Machine-learning estimates, not calculations

zirconium oxide in P42/nmc, migration of the K interstitial, tetragonal, +1 charge state by estimated DFT (r2SCAN) => migration barrier 1.71 eV